Estimates, from a fitted model

The ML-estimated fundamental band gap of Mg2Se4Sn equals 1.71 electron volts.

The ML-estimated mean atomic volume of NaZnS0.95Ge0.05O4F equals 11.36 Å³.